Machine-learning estimates, not calculations

Calculations on Fm-3m Ca(110) on P63/mmc Mg(10-10) with ML-r²SCAN+rVV10 yield a work of separation (WoS) of 1.14 J/m^2.